| formula | theory | remark | Schottky barrier Φp [eV] |
|---|---|---|---|
| Fm-3m NbN(100)/Immm LiC(112) interface | ML-r2SCAN+rVV10 with HSE06 band edges | this method failed a lab check | 3.92 |
| Fd-3m HfW2(100)/P3121 BiPO4(10-10) interface | ML-r2SCAN+rVV10 with HSE06 band edges | this method failed a lab check | 3.58 |
| P63/mcm Sc5Si3(10-10)/Fd-3m MgAl2O4(110) interface | ML-r2SCAN+rVV10 with HSE06 band edges | this method failed a lab check | 4.87 |
| Fm-3m LaBi(100) on Fm-3m NaF(100) | ML-r2SCAN+rVV10 with HSE06 band edges | this method failed a lab check | 6.58 |
| P4/mmm TiAl(110)/P21/c CaTiSiO5(100) interface | ML-r2SCAN+rVV10 with HSE06 band edges | this method failed a lab check | 4.36 |
| Fm-3m Pd(111)/Fd-3m ZnAl2O4(110) interface | ML-r2SCAN+rVV10 with HSE06 band edges | this method failed a lab check | 3.17 |
| Fm-3m Pt(111) on F-43m AlP(110) | ML-r2SCAN+rVV10 with HSE06 band edges | this method failed a lab check | 1.48 |
| I4/m Zr5Te4(100) on I-42d CuAlSe2(110) | ML-r2SCAN+rVV10 with HSE06 band edges | this method failed a lab check | 1.44 |
| Pnma Cr3C2(001)/P4/nmm WO3(001) interface | ML-r2SCAN+rVV10 with HSE06 band edges | this method failed a lab check | 2.49 |
| Fm-3m HfN(100)/P31c Si3N4(10-10) interface | ML-r2SCAN+rVV10 with HSE06 band edges | this method failed a lab check | 2.77 |
| Pmmn Cu3Al(001) on Fd-3m C(110) | ML-r2SCAN+rVV10 with HSE06 band edges | this method failed a lab check | 1.05 |
| Fm-3m Pd(111)/P3121 Se(10-10) interface | ML-r2SCAN+rVV10 with HSE06 band edges | this method failed a lab check | 0.61 |
| C2/m Ni3Sn4(001) on Pnma Sb2S3(100) | ML-r2SCAN+rVV10 with HSE06 band edges | this method failed a lab check | 1.18 |
| Pm-3m ZrRu(100)/F-43m CdS(100) interface | ML-r2SCAN+rVV10 with HSE06 band edges | this method failed a lab check | 1.69 |
| P42/mnm RuO2(100)/P42/nmc HfO2(100) interface, fit 3 | ML-r2SCAN+rVV10 with HSE06 band edges | this method failed a lab check | 2.55 |
| Fm-3m Co(100)/I4/mmm Ba3In2O6(001) interface | ML-r2SCAN+rVV10 with HSE06 band edges | this method failed a lab check | 2.37 |
| I4/mcm TiSb2(110) on Pnma YCuS2(101), fit 2 | ML-r2SCAN+rVV10 with HSE06 band edges | this method failed a lab check | 1.63 |
| P6/mmm TaB2(0001)/Fm-3m Rb2S(111) interface | ML-r2SCAN+rVV10 with HSE06 band edges | this method failed a lab check | 0.55 |
| P63/mmc Co(10-11)/C2/m Y2Si2O7(110) interface | ML-r2SCAN+rVV10 with HSE06 band edges | this method failed a lab check | 4.39 |
| Fm-3m ThN(111)/P63/mmc Na3As(0001) interface | ML-r2SCAN+rVV10 with HSE06 band edges | this method failed a lab check | 1.16 |
| P-421c Pd4Se(100)/Pmc21 InGaN2(010) [wurtzite (10-10)] interface, fit 2 | ML-r2SCAN+rVV10 with HSE06 band edges | this method failed a lab check | 1.19 |
| Pm-3m FeNi3(100)/Fm-3m LuN(100) interface | ML-r2SCAN+rVV10 with HSE06 band edges | this method failed a lab check | 0.94 |
| Im-3m Fe(111)/I41/amd ScVO4(101) interface | ML-r2SCAN+rVV10 with HSE06 band edges | this method failed a lab check | 3.72 |
| P6/mmm TaB2(10-12)/P42/n Ag4SiO4(110) interface | ML-r2SCAN+rVV10 with HSE06 band edges | this method failed a lab check | 1.32 |